According to ML-DFT-r2SCAN, Ca3P3N7 in No. 13 (remark: without LO-TO splitting) has a highest zone-center phonon frequency of 1169 cm⁻¹.
At the ML model of a learned potential level, amorphous As63Al23Sr14 oxynitride with 22% N shows a density of 3.92 g/cm³.
At the ML-DFT-r2SCAN level, the (221) surface plane of palladous oxide in No. 131 shows a surface energy of 1.30 J/m².
At the ML-DFT-HSE06 level, a substitutional N impurity at the S site (N_S) in BaPt2S3 in No. 92 (remark: further charges may be stable) shows a transition level above valence band (0/-1) of 1.00 eV.